| Crystal | Space group | Method | Static ε_r |
|---|---|---|---|
| LuYO3 | P63cm | ML-r2SCAN | 13.7 |